Surrogate-model predictions

estimated r2SCAN+rVV10 predicts that LiZnN (110) [F-43m]/ScAlN2 (010) [Pmc2_1] [wurtzite (10-10)] has a W_sep of 2.3 J/m2.

estimated r2SCAN+rVV10 gives CuI (110) [F-43m]/AgLaOS (001) [P4/nmm] a W_sep of 0.7 J/m2.

estimated r2SCAN+rVV10 gives P4/mmm NbIr(100) on Pnma Ni2Si(101) a W_sep of 4.7 J/m2.

estimated r2SCAN+rVV10 gives YCu5 (10-10) [P6/mmm]/NbGe2 (10-10) [P6_222] a W_sep of 2.9 J/m2.

estimated r2SCAN+rVV10 gives Im-3m Ta(100) on Fm-3m PrH2(110) a W_sep of 2.3 J/m2.

estimated r2SCAN+rVV10 predicts that CoAl (110) [Pm-3m]/BaSnO3 (100) [Pm-3m] (remark: this method failed a lab check: work of separation) has a W_sep of 2.3 J/m2.

estimated r2SCAN+rVV10 predicts that Pnma Cr3C2(001) on C2/m Sr2Ru3O10(10-1) has a W_sep of 4.4 J/m2.

estimated r2SCAN+rVV10 predicts that Al-terminated LiAlO2 (101) covered by Ag (001) (remark: this method failed a lab check: a work of adhesion's change between two substrates) has a W_sep of 0.9 J/m2.

estimated r2SCAN+rVV10 gives Na2S (111) [Fm-3m]/RbO (001) [Immm] a W_sep of 0.2 J/m2.

estimated r2SCAN+rVV10 gives FeAl6 (001) [Cmcm]/NdCd (110) [Pm-3m] a W_sep of 2.2 J/m2.

estimated r2SCAN+rVV10 gives C2/m NbSb2(10-1) on P-6m2 WN(0001) a W_sep of 2.8 J/m2.

estimated r2SCAN+rVV10 predicts that Ti3O (0001) [P-31c]/K3Sb (0001) [P6_3/mmc] (remark: this method failed a lab check: work of separation) has a W_sep of 0.6 J/m2.

estimated r2SCAN+rVV10 predicts that HfB2 (0001) [P6/mmm]/B6O (0001) [R-3m] (remark: this method failed a lab check: work of separation) has a W_sep of 5.2 J/m2.

estimated r2SCAN+rVV10 predicts that YB4 (001) [P4/mbm]/MoC (10-10) [P-6m2] has a W_sep of 3.3 J/m2.

estimated r2SCAN+rVV10 gives Zr (0001) [P6_3/mmc]/Ir (110) [Fm-3m] a W_sep of 6.5 J/m2.

estimated r2SCAN+rVV10 gives TiC (100) [Fm-3m]/Rb2Se (111) [Fm-3m] (remark: this method failed a lab check: work of separation) a W_sep of 0.2 J/m2.

estimated r2SCAN+rVV10 predicts that YNi2 (110) [Fd-3m]/Pd (100) [Fm-3m] has a W_sep of 4.4 J/m2.

estimated r2SCAN+rVV10 predicts that Fm-3m CoSi2(110) on P42/mnm MgF2(110) (remark: this method failed a lab check: work of separation) has a W_sep of 0.6 J/m2.

estimated r2SCAN+rVV10 predicts that Cmcm Ta3N5(001) on Pnma Ca2Ge(011) has a W_sep of 1.8 J/m2.

estimated r2SCAN+rVV10 gives C2/m CoGe(001) on P4/nmm AgLaOS(001) (remark: this method failed a lab check: work of separation) a W_sep of 2.3 J/m2.

estimated r2SCAN+rVV10 predicts that Cu2SnTe3 (010) [Imm2]/LaLuO3 (100) [Pnma] (remark: this method failed a lab check: work of separation) has a W_sep of 0.9 J/m2.

estimated r2SCAN+rVV10 predicts that LaTaO4 (001) [P2_1/c]/GaAs (110) [F-43m] has a W_sep of 0.8 J/m2.

estimated r2SCAN+rVV10 gives Pd(111) on WSi-ended W5Si3(110) (W5Si3 structure) (remark: this method has passed no lab check, and failed one on pairs that react) a W_sep of 4.8 J/m2.

estimated r2SCAN+rVV10 predicts that Pt6Si5 (001) [P2_1/m]/Nb4AlC3 (0001) [P6_3/mmc] has a W_sep of 4.4 J/m2.